BeCuAgSnSe2S2 [I-4m2], Be on Cu's site by ML-r2SCAN with HSE06 band edges (remark: further charges may be stable) -> (1+/0) defect level above the top of the valence band 1.06 eV